# Surrogate-model predictions

ML-DFT (r2SCAN) run on Mg2Sc2Te5 (Cm, No. 8) finished: formation energy per atom = -1.24 eV/atom
ML-r2SCAN with HSE06's shift run on glassy La0.56Zn0.36Nb0.08O1.4 (remark: a learned potential made the glass; this method failed a lab check) finished: estimated optical band gap E_g from the Tauc plot = 4.28 eV
ML-hybrid DFT (HSE06) run on La4Si2O7Se3 (I4_1/amd, No. 141), vanadium at the lanthanum position (remark: further charges may be stable) finished: ε(0/-) − E_v = 0.86 eV
ML-DFT (r2SCAN) run on (100)-oriented Al2GaN3 surface (Pna2_1, No. 33) finished: ionization energy = 5.82 eV
ML-DFT (r2SCAN) run on Ca4Ir7As6 (Im-3m, No. 229) finished: formation energy per atom = -0.72 eV/atom
ML-DFT (r2SCAN) run on LuCo2H (P-4, No. 81) finished: shear modulus of elasticity = 48.6 GPa
ML-r2SCAN+rVV10 run on (010)-oriented Hf3B surface (Cmcm, No. 63) finished: workfunction = 3.88 eV
ML-r2SCAN with HSE06's shift run on glassy Se0.48Ge0.38Te0.14 (remark: a learned potential made the glass; this method failed a lab check) finished: estimated optical band gap E_g from the Tauc plot = 1.01 eV